Calculated results with some random noise added

approximate hybrid DFT (HSE06) predicts that Ge on Si's site next to Hf on Si's site in alpha-quartz SiO2 in P3221 has a transition level above valence band (0/-1) of 6.65 eV.
approximate hybrid DFT (HSE06) gives a V_O-V_O pair in HZO (HfZrO4) in Pc (long-range-ordered alloy) a binding energy (positive if they attract) (v_O(-2) + v_O(-2) → v_O–v_O(-4)) of 0.17 eV.
approximate hybrid DFT (HSE06) gives C on O's site next to Cl on O's site in monoclinic ZrO2 in P21/c (remark: a level of C_O–Cl_O may be missing) a transition level above valence band (+3/-1) of 2.55 eV.
approximate DFT (r2SCAN) gives diffusion of the Nb_Hf-V_Hf complex in polar orthorhombic hafnia (charge state -3) (remark: The r2SCAN search in the smaller supercell gave a path whose top lies 0.3 eV above this path's highest saddle in that same cell) a migration barrier (along [0 0 1]) of 3.13 eV.
approximate DFT (r2SCAN) gives Ni hopping between interstitial positions in aluminum nitride (AlN) (charge state 0) a migration barrier (within the (0 0 1) plane) of 0.68 eV.
approximate hybrid DFT (HSE06) predicts that In hopping between interstitial positions in 3C-silicon carbide (charge state +3) has a migration barrier (in all three dimensions) of 3.69 eV.
approximate hybrid DFT (HSE06) predicts that F on O's site next to Zr on Al's site in α-Al2O3 in R-3c has a binding energy (positive if they attract) (F_O(+1) + Zr_Al(-1) → F_O–Zr_Al(0)) of 1.5 eV.
approximate hybrid DFT (HSE06) gives S on As's site next to S on As's site in zinc-blende GaAs in F-43m (remark: the host may rearrange around S_As–S_As(0)) a binding energy (positive if they attract) (S_As(+1) + S_As(+1) + 2 e⁻ → S_As–S_As(0)) of -0.21 eV.
approximate hybrid DFT (HSE06) gives an As_Ge-C_Ge pair in germanium (Ge) a binding energy (positive if they attract) (Fermi level at mid-gap) of -0.59 eV.
approximate hybrid DFT (HSE06) predicts that an Al_Ga-O_i pair in IGZO (InGaZnO4) in P2/m (long-range-ordered alloy) has a transition level above valence band (+1/0) of 0.8 eV.
approximate DFT (r2SCAN) predicts that Mg migration by the interstitial mechanism in WSe2 in P63/mmc (bulk 2H, charge +2) has a migration barrier (within the (0 0 1) plane) of 0.8 eV.
approximate hybrid DFT (HSE06) predicts that a Ga_Mg center in magnesia (MgO) has a transition level above valence band (+1/-1) of 5.66 eV.
approximate DFT (r2SCAN) gives P hopping between interstitial positions in ordered zinc-blende GaInAs2 (charge state +1) a migration barrier (within the (0 0 1) plane) of 1.02 eV.
approximate DFT (r2SCAN) gives Cu hopping between interstitial positions in indium(III) phosphide (InP) (charge state +1) a migration barrier (in all three dimensions) of 0.7 eV.
approximate DFT (r2SCAN) predicts that Hf hopping between interstitial positions in gallium(III) phosphide (GaP) (charge state 0, unpaired electrons: 2) has a migration barrier (in all three dimensions) of 0.76 eV.
approximate hybrid DFT (HSE06) predicts that a P_Si-H_i pair in zircon-type ZrSiO4 has a transition level above valence band (0/-2) of 6.22 eV.
approximate hybrid DFT (HSE06) predicts that a B_Si-Zn_Si pair in silicon (Si) has a binding energy (positive if they attract) (Fermi level at the valence band's top) of 0.32 eV.
approximate hybrid DFT (HSE06) gives Ca on Ga's site next to Li on Ga's site in β-Ga2O3 in C2/m a transition level above valence band (0/-1) of 2.07 eV.